Estimates for ideal, clean interfaces

P213 CoSi(100) on I4/mmm TiH2(112) was studied in surrogate r2SCAN+rVV10, where its work of separation equals 2.7 J m⁻².
Pn-3m Ag2O(110) on P212121 BeO2H2(001) was studied in surrogate r2SCAN+rVV10, where its work of separation equals 0.8 J m⁻².
Within surrogate r2SCAN+rVV10, Fm-3m TiC(100) on Fm-3m Rb2PbCl6(100) (remark: this method failed a lab check: work of separation) is found to have a work of separation of 0.3 J m⁻².
a FeSn (0001) [P6/mmm]/MgTiO3 (0001) [R-3] stack was studied in surrogate r2SCAN+rVV10 (remark: this method failed a lab check: work of separation), where its work of separation equals 0.7 J m⁻².